# ML estimates for possibly hypothetical materials (not simulated directly)

Calculations on Ba2SrAl2N4 (Cc) with ML-r2SCAN yield a shear elastic modulus of 38.7 GPa.
With ML-r2SCAN+rVV10, we obtain for tetragonal MgAu2S2 (I4/mmm, #139) a shear elastic modulus of 12.7 GPa.
With ML-r2SCAN, we obtain for orthorhombic K2HfO3 (Cmmm, #65) a shear elastic modulus of 31.3 GPa.
With ML-r2SCAN, we obtain for orthorhombic InZr3N5 (Pnma, #62) a shear elastic modulus of 78 GPa.
Calculations on orthorhombic Sr4MnSn3O12 (Pnma, #62) with ML-r2SCAN+U yield a shear elastic modulus of 96 GPa.
With ML-r2SCAN, we obtain for trigonal TbSiNi2Ir2Pt (P-31m, #162) a shear elastic modulus of 78 GPa.
With ML-r2SCAN+U, we obtain for trigonal Th2U3AlFeO14 (P-31c, #163) a shear elastic modulus of 66 GPa.
With ML-r2SCAN, we obtain for monoclinic BaZnGa (C2/m, #12) a shear elastic modulus of 16.2 GPa.
Calculations on trigonal LiPrYPt (P3m1, #156) with ML-r2SCAN yield a shear elastic modulus of 17.3 GPa.
With ML-r2SCAN, we obtain for orthorhombic Mg8NiPt2 (Immm, #71) a shear elastic modulus of 31.4 GPa.
With ML-PBEsol, we obtain for tetragonal Cu7Hg6Te3Se2 (I4/mmm, #139) a shear elastic modulus of 13.5 GPa.
Calculations on tetragonal Mg5IrPd4 (P4/mmm, #123) with ML-r2SCAN yield a shear elastic modulus of 47.9 GPa.